Machine-learning estimates, not calculations

[ML-predicted r²SCAN+rVV10] hexagonal PdTe(10-10) on fcc Au(100): separation work = 1.6 J m-2
[ML-predicted r²SCAN+rVV10] cubic NiAl(110) on cubic GaSb(110) (remark: this method failed a lab check: work of separation): separation work = 1.4 J m-2
[ML-predicted r²SCAN+rVV10] Fd-3m Ge(110) on Fddd Ag2SO4(011): separation work = 1.1 J m-2
[ML-predicted r²SCAN+rVV10] orthorhombic MoP2(010) on rhombohedral ZnSnF6(01-12) (remark: this method failed a lab check: work of separation): separation work = 0.5 J m-2
[ML-predicted r²SCAN+rVV10] Cmcm YGe(010) on Pm-3m CsBr(110) (remark: this method failed a lab check: work of separation): separation work = 0.5 J m-2
[ML-predicted r²SCAN+rVV10] Cu3Au-type PaIr3(100) on trigonal La2O3(0001) (remark: this method failed a lab check: work of separation): separation work = 1.8 J m-2
[ML-predicted r²SCAN+rVV10] P63/mmc Co(0001) on Fm-3m GeTe(110) (remark: this method failed a lab check: work of separation): separation work = 1.9 J m-2
[ML-predicted r²SCAN+rVV10] Pm-3m AuZn(110) on P6/mmm NbAu2(10-11): separation work = 3 J m-2
[ML-predicted r²SCAN+rVV10] orthorhombic SrSn(001) on bcc Na(110): separation work = 0.7 J m-2
[ML-predicted r²SCAN+rVV10] tetragonal Hf3Ge(100) on rhombohedral RbLaO2(10-14) (remark: this method failed a lab check: work of separation): separation work = 1.6 J m-2
[ML-predicted r²SCAN+rVV10] cubic La(111) on rhombohedral Sb(0001): separation work = 1.4 J m-2
[ML-predicted r²SCAN+rVV10] fluorite-type NiSi2(110) on cubic RuAl(111): separation work = 4.6 J m-2